{"formula": "Cd(0001) on MoO2(100) (tugarinovite structure)", "xc": "ML-r2SCAN+rVV10", "remark": "this method failed a lab check", "work of separation [J/m²]": 0.81}
{"formula": "YHfTi4S2", "sg": "No. 63", "xc": "ML-DFT (r2SCAN)", "bulk modulus [GPa]": 119}